Within ML-r2SCAN+rVV10 with HSE06 band edges, Ni(111) on KBr(110) (rock salt structure) is found to have an electron barrier height of 2.10 eV.